ML estimates for real and hypothetical materials (not simulated directly).

compound, symmetry, case, functional, remark, result
orthorhombic C12H14CuN4O4, "Fdd2, no. 43", interstitial F, "an ML model of the study of a defect (r2SCAN+rVV10, against HSE06's band edges)", further charges may be stable, defect formation energy at mid-gap under the most favorable growth conditions 1.5 eV
hexagonal WS2, "P63/mmc, no. 194", "substitutional Cl impurity at the S site, in the growth that favours it most", ML-r2SCAN+rVV10 with HSE06 band edges, further charges may be stable, formation energy ΔE_f with the Fermi level at the center of the bandgap 1.3 eV
ilmenite-type CaSnO3, -, "Sn on the Ca site, in the growth that favours it most", ML-r2SCAN with HSE06 band edges, further charges may be stable, formation energy ΔE_f with the Fermi level at the center of the bandgap -0.6 eV
KBi2CuS4, Cmc21, "Mg on Cu's site, in the growth that favours it most", ML-r2SCAN with HSE06 band edges, further charges may be stable, formation energy ΔE_f with the Fermi level at the center of the bandgap 0.4 eV
orthorhombic La2CuGaTe5, "Cmc21, no. 36", "missing Cu atom, in the growth that favours it most", ML-r2SCAN+rVV10 with HSE06 band edges, further charges may be stable, formation energy ΔE_f with the Fermi level at the center of the bandgap 0.3 eV
monoclinic CaYCuSe3, "P21, no. 4", "substitutional Cl impurity at the Se site, in the growth that favours it most", ML-r2SCAN+rVV10 with HSE06 band edges, further charges may be stable, formation energy ΔE_f with the Fermi level at the center of the bandgap 1.0 eV
monoclinic MgNb6Cr4O28, "C2/m, no. 12", "missing Mg atom, in the growth that favours it most", ML-r2SCAN with HSE06 band edges, further charges may be stable, formation energy ΔE_f with the Fermi level at the center of the bandgap 2.9 eV
KSi2P3, C2/c, Ga on Si's site, "an ML model of the study of a defect (r2SCAN, against HSE06's band edges)", further charges may be stable, defect formation energy at mid-gap under the most favorable growth conditions 0.5 eV
orthorhombic La2Y3Al5Se4S9, "Cmc21, no. 36", "S on the Al site, in the growth that favours it most", ML-r2SCAN+rVV10 with HSE06 band edges, further charges may be stable, formation energy ΔE_f with the Fermi level at the center of the bandgap 2.5 eV
rhombohedral CdGa4As4S, "R3m, no. 160", "substitutional Cl impurity at the S site, in the growth that favours it most", ML-r2SCAN with HSE06 band edges, further charges may be stable, formation energy ΔE_f with the Fermi level at the center of the bandgap 0.4 eV
MgBe2P2, P-4m2, "Be vacancy, in the growth that favours it most", ML-r2SCAN+rVV10 with HSE06 band edges, further charges may be stable, formation energy ΔE_f with the Fermi level at the center of the bandgap 1.0 eV
orthorhombic Li2HgRhF8, "Cmmm, no. 65", "substitutional Cl impurity at the Rh site, in the growth that favours it most", ML-r2SCAN with HSE06 band edges, further charges may be stable, formation energy ΔE_f with the Fermi level at the center of the bandgap 2.1 eV
trigonal CsTh2AsP2, "P-3m1, no. 164", "missing As atom, in the growth that favours it most", ML-r2SCAN+rVV10 with HSE06 band edges, further charges may be stable, formation energy ΔE_f with the Fermi level at the center of the bandgap 0.1 eV
Na2Sb4O11, R-3c, "interstitial Na, in the growth that favours it most", ML-r2SCAN with HSE06 band edges, further charges may be stable, formation energy ΔE_f with the Fermi level at the center of the bandgap -0.6 eV
rhombohedral CaSc2TiO6, "R3, no. 146", "substitutional Li impurity at the Ca site, in the growth that favours it most", ML-r2SCAN with HSE06 band edges, further charges may be stable, formation energy ΔE_f with the Fermi level at the center of the bandgap -0.2 eV
cubic Ga8Sb2As3P3, "P-43m, no. 215", substitutional Fe impurity at the Ga site, "an ML model of the study of a defect (r2SCAN, against HSE06's band edges)", further charges may be stable, defect formation energy at mid-gap under the most favorable growth conditions 1.2 eV
hexagonal MgTe, "P63mc, no. 186", "Mg on the Te site, in the growth that favours it most", ML-r2SCAN+rVV10 with HSE06 band edges, further charges may be stable, formation energy ΔE_f with the Fermi level at the center of the bandgap 2.8 eV
CaBi2F8, I4/mmm, "Y on Ca's site, in the growth that favours it most", ML-r2SCAN+rVV10 with HSE06 band edges, further charges may be stable, formation energy ΔE_f with the Fermi level at the center of the bandgap -0.4 eV
tetragonal SrCaGe2N4, "I-4, no. 82", "missing N atom, in the growth that favours it most", ML-r2SCAN with HSE06 band edges, further charges may be stable, formation energy ΔE_f with the Fermi level at the center of the bandgap 1.6 eV
monoclinic La12Al3GaP16, "P2/m, no. 10", substitutional C impurity at the La site, "an ML model of the study of a defect (r2SCAN, against HSE06's band edges)", further charges may be stable, defect formation energy at mid-gap under the most favorable growth conditions 3.6 eV
orthorhombic NaBaB3O6, "C2221, no. 20", "Ba on the Na site, in the growth that favours it most", ML-r2SCAN with HSE06 band edges, further charges may be stable, formation energy ΔE_f with the Fermi level at the center of the bandgap 0.3 eV
tetragonal InAlP2, "P-4m2, no. 115", substitutional vanadium impurity at the In site, "an ML model of the study of a defect (r2SCAN, against HSE06's band edges)", further charges may be stable, defect formation energy at mid-gap under the most favorable growth conditions 1.4 eV
Sc2TiO5, Cmc21, Cu on Ti's site, "an ML model of the study of a defect (r2SCAN, against HSE06's band edges)", further charges may be stable, defect formation energy at mid-gap under the most favorable growth conditions 1.8 eV
tetragonal Pb2ZrTiO6, "P4mm, no. 99", "substitutional H impurity at the O site, in the growth that favours it most", ML-r2SCAN with HSE06 band edges, further charges may be stable, formation energy ΔE_f with the Fermi level at the center of the bandgap 0.6 eV
triclinic AlInGa2Se4, "P-1, no. 2", substitutional Co impurity at the Se site, "an ML model of the study of a defect (r2SCAN, against HSE06's band edges)", further charges may be stable, defect formation energy at mid-gap under the most favorable growth conditions 2.1 eV
hexagonal InAs, "P63mc, no. 186", interstitial H, "an ML model of the study of a defect (r2SCAN+rVV10, against HSE06's band edges)", further charges may be stable, defect formation energy at mid-gap under the most favorable growth conditions 1.6 eV
monoclinic KLiInF5, "C2/c, no. 15", "substitutional S impurity at the F site, in the growth that favours it most", ML-r2SCAN with HSE06 band edges, further charges may be stable, formation energy ΔE_f with the Fermi level at the center of the bandgap 2.2 eV
hexagonal VWSe2S2, "P-6m2, no. 187", "substitutional Nb impurity at the W site, in the growth that favours it most", ML-r2SCAN with HSE06 band edges, further charges may be stable, formation energy ΔE_f with the Fermi level at the center of the bandgap -0.1 eV
tetragonal Ag3InGa2Se6, "I-4, no. 82", substitutional F impurity at the Se site, "an ML model of the study of a defect (r2SCAN+rVV10, against HSE06's band edges)", further charges may be stable, defect formation energy at mid-gap under the most favorable growth conditions 1.3 eV
Cu2HgSiTe3S, Cm, interstitial Pd, "an ML model of the study of a defect (r2SCAN+rVV10, against HSE06's band edges)", further charges may be stable, defect formation energy at mid-gap under the most favorable growth conditions 1.5 eV
trigonal BaSrZn2O2Se2, "P3m1, no. 156", "substitutional F impurity at the O site, in the growth that favours it most", ML-r2SCAN with HSE06 band edges, further charges may be stable, formation energy ΔE_f with the Fermi level at the center of the bandgap 0.3 eV
monoclinic CuGa5S8, "C2, no. 5", "S on the Ga site, in the growth that favours it most", ML-r2SCAN with HSE06 band edges, further charges may be stable, formation energy ΔE_f with the Fermi level at the center of the bandgap 1.9 eV